Learned estimates of DFT results for known or invented materials (not first-principles results)

CaScAsO [Pmma] by ML-DFT-r2SCAN => non-SOC r2SCAN band gap 0.30 eV
GeSe$_{3}$S [P3$_{1}$] by ML-DFT-r2SCAN => non-SOC r2SCAN band gap 1.51 eV
Pt$_{2}$CaSrO$_{6}$ [Cmcm] by ML-DFT-r2SCAN => non-SOC r2SCAN band gap 1.46 eV
NpCl$_{4}$F [I4/m] by ML-DFT-r2SCAN => non-SOC r2SCAN band gap 1.22 eV
Li2YScTe4 [P2/m] by ML-DFT-r2SCAN => non-SOC r2SCAN band gap 0.94 eV
FrC3ON3 [C2/c] by ML-DFT-r2SCAN => non-SOC r2SCAN band gap 2.46 eV
ZnNa$_{4}$P$_{2}$ [R$\bar{3}$m] by ML-DFT-r2SCAN => non-SOC r2SCAN band gap 1.35 eV
AgNaK$_{2}$Te$_{2}$ [Ibam] by ML-DFT-r2SCAN => non-SOC r2SCAN band gap 1.95 eV
MgCdSi2As4 [Amm2] by ML-DFT-r2SCAN => non-SOC r2SCAN band gap 1.07 eV
AlAuO$_{3}$ [Pmn2$_{1}$] by ML-DFT-r2SCAN => non-SOC r2SCAN band gap 1.59 eV
NbRb$_{3}$Po$_{4}$ [Pa$\bar{3}$] by ML-DFT-r2SCAN => non-SOC r2SCAN band gap 1.31 eV
Y4Si3O12 [I-43d] by ML-DFT-r2SCAN => non-SOC r2SCAN band gap 5.52 eV
Cu$_{3}$Li$_{3}$H$_{7}$NCl [P$\bar{1}$] by ML-DFT-r2SCAN => non-SOC r2SCAN band gap 0.61 eV
CsGe$_{7}$P$_{15}$ [R3m] by ML-DFT-r2SCAN => non-SOC r2SCAN band gap 0.96 eV
P11H24C11N8O2 [R3] by ML-DFT-r2SCAN => non-SOC r2SCAN band gap 2.17 eV
SnB2O5 [P21/c] by ML-DFT-r2SCAN => non-SOC r2SCAN band gap 3.44 eV